Estimates, from a fitted model

Columns: ML-estimated elastic constant C44 [GPa]; ML-estimated bulk modulus [GPa]; ML-estimated enthalpy of formation [eV/atom]; ML-estimated melting point [kelvin]
PdNi₂ (space group P6₃/mmc, No. 194) | 90, 183, -0.04, 1600
ZrPbO₄ | 43, 172, -2.4, 1800
TmCO4 | 47, 132, -2.7, 1600
Ba4Ru3O10 | 42, 119, -2.2, 1700
Al2In3As3P2 | 36, 71, -0.46, 1300
Li1.51In0.49 | 25, 25.5, -0.24, 750
ZrCd12 | 26, 59, -0.06, 810
KAl₃ | 24, 37.8, -0.09, 950